crystal  space group  case  method  remark  transition level above valence band (+1/0) [eV]
tetragonal BiIn2Se4  P4/nnc, no. 126  Ni dopant on a Se site (Ni_Se)  ML-HSE06 hybrid DFT  further charges may be stable  0.8
monoclinic Ba4Mn2O7  P21/c, no. 14  Mn vacancy (V_Mn)  ML-r2SCAN with HSE06 band edges  further charges may be stable  0.9